Estimates, from a fitted model

# ML-estimated band gap [electronvolts]
Zn0.98Mg0.02GeP2 | 2.01
Cd0.02Mg0.98Se | 4.51
Rb0.04Tl0.96Br | 2.83
CaH5SeO5F | 5.69
Cs0.92Rb0.08YMgSe3 | 2.86
Na3MoBrO4 | 4.46
GaSb0.93P0.07 | 0.73
AgTeBr | 1.64
KCu3O2 | 2.07
Sc0.31Ga0.69N | 3.62
Zn1.69Cu1.27I0.01As2O8 | 3.01
Cs2Ge6S7 | 2.41
Hg7.5As2P2Br6 | 1.97
PrSCl | 2.94
AsI2La3S5 | 2.59
GdCr3(BiO3)4 | 2.08
Zr0.9Sc0.1O1.9174 | 5.33
Tb13Se17Br3 | 2.02
Na0.95K0.05Cl | 8.35
GeS0.05Te0.95 | 0.68
SrYCuSe3 | 2.10
EuCu2SiSe4 | 2.18
BaZnH6O5 | 4.95
Bi3S2NO11 | 3.61